Task: estimate the ML-r²SCAN result for SrSiOTe$_2$ (space group P2$_1$2$_1$2$_1$, No. 19).
Answer: Fröhlich coupling constant α for holes 2.0

Task: estimate the ML-r2SCAN+rVV10 result for Sr2AlSbAs (space group Cmme).
Answer: hydrostatic bulk modulus 39 GPa

Task: estimate the ML-r2SCAN+rVV10 shifted to the HSE06 gap result for C16H24CdN8O8 (space group P-1).
Answer: index of refraction at 589 nm 1.8

Q: What does ML-r2SCAN+rVV10 give for Sb$_2$Sn$_3$O$_6$ (space group C2/m, No. 12)?
A: The estimated derivative of the smallest direct gap with respect to ln V is 4.3 eV.

Q: What does ML-r2SCAN+U give for Ca$_3$Pt$_2$O$_7$ (space group Cc, No. 9)?
A: The 66 component of the elastic stiffness tensor in Voigt notation is 57 GPa.

Task: estimate the ML-r2SCAN and r2SCAN+rVV10 result for Be9Cd6Te10Se5 (space group P-1).
Answer: maximum polar LO phonon wavenumber 551 1/cm

Task: estimate the ML-r2SCAN+rVV10 shifted to the HSE06 gap result for TlInAl2Cl8 (space group R-3).
Answer: ideal solar cell efficiency η (thickness L = 0.5 μm, direct absorption) 0 %

Q: What does ML-r2SCAN+U give for Ba$_3$Fe$_2$MoO$_9$ (space group P6$_3$mc, No. 186)?
A: The vib. free energy (1000 K) is -268 meV per atom.

Task: estimate the ML-r²SCAN result for Fe$_3$CuN (space group Cmcm, No. 63).
Answer: N(E$_F$) 0.48 per eV per atom

Task: estimate the ML-r²SCAN result for a neutral As vacancy in MgSnAs2 (space group I-42d) (As-rich).
Answer: formation energy before relaxation 2.7 eV

Q: What does ML-r²SCAN give for Sc$_2$Ni$_3$Rh$_3$ (space group Pmmm, No. 47)?
A: The L* (CIELAB colour) is 79.

Q: What does ML-r2SCAN+rVV10 with HSE06 band edges give for substitutional I on the Sn site in ordered MgSnAs$_{1.5}$P$_{0.5}$ (space group C2, No. 5) (at the chemical potential limit most favorable to the defect) (remark: further charges may be stable)?
A: The formation energy (charge -1, Fermi level at VBM) is 3.9 eV.